A fitted model's guesses (not simulated directly)

CaHg2O2 in R-3m, interstitial O, in the growth that favours it most by ML-r2SCAN with HSE06 band edges (remark: further charges may be stable) => defect formation enthalpy with the Fermi energy at midgap 1.68 eV
HgBe7Te8 in Pm, interstitial Cs by an ML model of the study of a defect (r2SCAN+rVV10, against HSE06's band edges) (remark: further charges may be stable) => E_f(defect) at E_F = (E_V + E_C)/2 for the most favorable chemical potentials 4.25 eV
RaTcO3 in P63/mmc, hexagonal, O vacancy (VO), under the most favorable growth conditions for the defect by ML-r2SCAN with HSE06 band edges (remark: further charges may be stable) => defect formation enthalpy with the Fermi energy at midgap 1.32 eV
silicon diphosphide in Pbam, orthorhombic, N-on-P substitution (NP), under the most favorable growth conditions for the defect by ML-r2SCAN+rVV10 with HSE06 band edges (remark: further charges may be stable) => defect formation enthalpy with the Fermi energy at midgap 1.22 eV
Sr3Co(CN)3 in P63/m, hexagonal, F-on-N substitution (FN), under the most favorable growth conditions for the defect by ML-r2SCAN with HSE06 band edges (remark: further charges may be stable) => defect formation enthalpy with the Fermi energy at midgap 2.14 eV
antimony telluride in R-3m, rhombohedral, O-on-Sb substitution (OSb) by an ML model of the study of a defect (r2SCAN+rVV10, against HSE06's band edges) (remark: further charges may be stable) => E_f(defect) at E_F = (E_V + E_C)/2 for the most favorable chemical potentials 0.90 eV
Sr3ZrF10 in Cmcm, As on F's site, in the growth that favours it most by ML-r2SCAN with HSE06 band edges (remark: further charges may be stable) => defect formation enthalpy with the Fermi energy at midgap 2.87 eV
titanite (calcium titanium silicate) in C2/c, monoclinic, Nb-on-Ti substitution (NbTi), under the most favorable growth conditions for the defect by ML-r2SCAN with HSE06 band edges (remark: further charges may be stable) => defect formation enthalpy with the Fermi energy at midgap -0.97 eV
Ba2Zr3O8 in C2/m, monoclinic, K-on-Ba substitution (KBa), under the most favorable growth conditions for the defect by ML-r2SCAN with HSE06 band edges (remark: further charges may be stable) => defect formation enthalpy with the Fermi energy at midgap -0.16 eV
In2SnTe in I-42d, tetragonal, Cd-on-In substitution (CdIn) by an ML model of the study of a defect (r2SCAN+rVV10, against HSE06's band edges) (remark: further charges may be stable) => E_f(defect) at E_F = (E_V + E_C)/2 for the most favorable chemical potentials 0.66 eV
ordered Cd0.25Zn0.75Te in P-4m2, tetragonal, Au-on-Zn substitution (AuZn), under the most favorable growth conditions for the defect by ML-r2SCAN+rVV10 with HSE06 band edges (remark: further charges may be stable) => defect formation enthalpy with the Fermi energy at midgap 0.33 eV
CsTl3Se2 in C2/m, Sb on Se's site, in the growth that favours it most by ML-r2SCAN with HSE06 band edges (remark: further charges may be stable) => defect formation enthalpy with the Fermi energy at midgap 0.64 eV
In2SiS in I-42d, tetragonal, Zn-on-In substitution (ZnIn) by an ML model of the study of a defect (r2SCAN+rVV10, against HSE06's band edges) (remark: further charges may be stable) => E_f(defect) at E_F = (E_V + E_C)/2 for the most favorable chemical potentials 1.08 eV
scheelite-type CaZnF4, interstitial H (H_i), under the most favorable growth conditions for the defect by ML-r2SCAN with HSE06 band edges (remark: further charges may be stable) => defect formation enthalpy with the Fermi energy at midgap 0.77 eV
AgRhP2Se6 in P-31c, trigonal, S-on-Se substitution (SSe), under the most favorable growth conditions for the defect by ML-r2SCAN+rVV10 with HSE06 band edges (remark: further charges may be stable) => defect formation enthalpy with the Fermi energy at midgap 0.03 eV
Rb2GeO2(AsO4) in P-1, triclinic, Ge vacancy (VGe), under the most favorable growth conditions for the defect by ML-r2SCAN with HSE06 band edges (remark: further charges may be stable) => defect formation enthalpy with the Fermi energy at midgap 4.29 eV
ordered CuIn0.5Ga0.5TeSe in C2, monoclinic, N-on-Se substitution (NSe), under the most favorable growth conditions for the defect by ML-r2SCAN+rVV10 with HSE06 band edges (remark: further charges may be stable) => defect formation enthalpy with the Fermi energy at midgap 2.12 eV
LiSr2ReN4 in P21/m, monoclinic, Li vacancy (VLi), under the most favorable growth conditions for the defect by ML-r2SCAN with HSE06 band edges (remark: further charges may be stable) => defect formation enthalpy with the Fermi energy at midgap 1.22 eV
Cu2ZnSiO4 in Pc, monoclinic, interstitial H (H_i), under the most favorable growth conditions for the defect by ML-r2SCAN with HSE06 band edges (remark: further charges may be stable) => defect formation enthalpy with the Fermi energy at midgap 1.32 eV
KNaTh4B6N12 in C2/c, B vacancy, in the growth that favours it most by ML-r2SCAN with HSE06 band edges (remark: further charges may be stable) => defect formation enthalpy with the Fermi energy at midgap 3.33 eV
BaAl2O(BO3)2 in R32, rhombohedral, F-on-O substitution (FO), under the most favorable growth conditions for the defect by ML-r2SCAN with HSE06 band edges (remark: further charges may be stable) => defect formation enthalpy with the Fermi energy at midgap 0.69 eV
SrMgTe2 in Pnma, orthorhombic, native Sr interstitial (Sr_i), under the most favorable growth conditions for the defect by ML-r2SCAN+rVV10 with HSE06 band edges (remark: further charges may be stable) => defect formation enthalpy with the Fermi energy at midgap 2.44 eV
AgMg2GaSe4 in Cm, monoclinic, Se vacancy (VSe), under the most favorable growth conditions for the defect by ML-r2SCAN+rVV10 with HSE06 band edges (remark: further charges may be stable) => defect formation enthalpy with the Fermi energy at midgap 1.76 eV
InO in Pbca, F on O's site, in the growth that favours it most by ML-r2SCAN with HSE06 band edges (remark: further charges may be stable) => defect formation enthalpy with the Fermi energy at midgap -0.39 eV
Ruddlesden–Popper Ba3Zr2O7, K-on-Ba substitution (KBa), under the most favorable growth conditions for the defect by ML-r2SCAN with HSE06 band edges (remark: further charges may be stable) => defect formation enthalpy with the Fermi energy at midgap -0.44 eV
Bi24V2O41 in P222, Sn on Bi's site by an ML model of the study of a defect (r2SCAN, against HSE06's band edges) (remark: further charges may be stable) => E_f(defect) at E_F = (E_V + E_C)/2 for the most favorable chemical potentials 1.04 eV
MgHfN2 in I41/amd, tetragonal, Nb-on-Hf substitution (NbHf), under the most favorable growth conditions for the defect by ML-r2SCAN with HSE06 band edges (remark: further charges may be stable) => defect formation enthalpy with the Fermi energy at midgap 0.09 eV
AgZnInSe3 in Cm, monoclinic, Sr-on-Ag substitution (SrAg), under the most favorable growth conditions for the defect by ML-r2SCAN+rVV10 with HSE06 band edges (remark: further charges may be stable) => defect formation enthalpy with the Fermi energy at midgap 1.45 eV
Ba3In2O6 in I4/mmm, tetragonal, N-on-O substitution (NO), under the most favorable growth conditions for the defect by ML-r2SCAN with HSE06 band edges (remark: further charges may be stable) => defect formation enthalpy with the Fermi energy at midgap 2.54 eV
Li3ReN3 in P21/c, monoclinic, interstitial Bi (Bi_i) by an ML model of the study of a defect (r2SCAN, against HSE06's band edges) (remark: further charges may be stable) => E_f(defect) at E_F = (E_V + E_C)/2 for the most favorable chemical potentials 4.45 eV
Al2Si4O11 in P-1, triclinic, interstitial Ni (Ni_i) by an ML model of the study of a defect (r2SCAN+rVV10, against HSE06's band edges) (remark: further charges may be stable) => E_f(defect) at E_F = (E_V + E_C)/2 for the most favorable chemical potentials 2.46 eV
PrNbO4 in C2/c, Sc on Pr's site by an ML model of the study of a defect (r2SCAN, against HSE06's band edges) (remark: further charges may be stable) => E_f(defect) at E_F = (E_V + E_C)/2 for the most favorable chemical potentials 0.97 eV